Surrogate-model predictions

Within surrogate r2SCAN+rVV10, LaPt₂(100) [Fd3̄m] grown on Bi₂TeO₆(110) [Cmce] (remark: this method failed a lab check: work of separation) is found to have a work of separation of 4.17 J/m². Within surrogate r2SCAN+rVV10, titanium aluminide (101)/hafnium germanate (001) (remark: this method failed a lab check: a work of adhesion's change between two substrates) is found to have a work of separation of 2.82 J/m². Within surrogate r2SCAN+rVV10, rhenium(0001) [P6₃/mmc] grown on CuAl(101̄) [C2/m] is found to have a work of separation of 3.78 J/m². Within surrogate r2SCAN+rVV10, Im-3m Ta(110) on Fm-3m Co(110) is found to have a work of separation of 4.56 J/m². Pm-3m TmAu(110) on Fm-3m K2S(110) was studied in surrogate r2SCAN+rVV10 (remark: this method failed a lab check: work of separation), where its work of separation equals 1 J/m². Within surrogate r2SCAN+rVV10, tungsten disilicide (110) [I4/mmm] grown on praseodymium oxytelluride (101) [I4/mmm] (remark: this method failed a lab check: work of separation) is found to have a work of separation of 1.05 J/m². Within surrogate r2SCAN+rVV10, B₁₃C₂(0001) [R3̄m] grown on iridium(111) [Fm3̄m] is found to have a work of separation of 5.67 J/m². Within surrogate r2SCAN+rVV10, P6/mmm ScB2(0001) on Pm-3n W(111) is found to have a work of separation of 6.34 J/m². Within surrogate r2SCAN+rVV10, Pmmn Cu3Sn(100) on Fm-3m PbF2(111) (remark: this method failed a lab check: work of separation) is found to have a work of separation of 0.47 J/m². Within surrogate r2SCAN+rVV10, BaMg₂Bi₂(101̄1) [P3̄m1] grown on potassium antimonide (101̄1) [P6₃/mmc] is found to have a work of separation of 0.53 J/m². Within surrogate r2SCAN+rVV10, FeNi₃(110) [Pm3̄m] grown on RuAl₂(111) [Fddd] (remark: this method failed a lab check: work of separation) is found to have a work of separation of 3.35 J/m². P6/mmm ZrB2(0001) on Pm-3m TmAu(111) was studied in surrogate r2SCAN+rVV10, where its work of separation equals 3.49 J/m². Sr₃GaN₃(0001) [P6₃/m] grown on zinc sulfide (0001)A [P6₃mc] was studied in surrogate r2SCAN+rVV10, where its work of separation equals 1.04 J/m². antimony trisulfide (101) [Pnma] grown on barium tritelluride (001) [P4̄2₁m] was studied in surrogate r2SCAN+rVV10, where its work of separation equals 0.39 J/m². HfSiS(001) [P4/nmm] grown on tungsten(100) [Im3̄m] was studied in surrogate r2SCAN+rVV10, where its work of separation equals 2.53 J/m². Fm-3m ThSe(100) on P6/mmm HfB2(10-11) was studied in surrogate r2SCAN+rVV10, where its work of separation equals 2.17 J/m².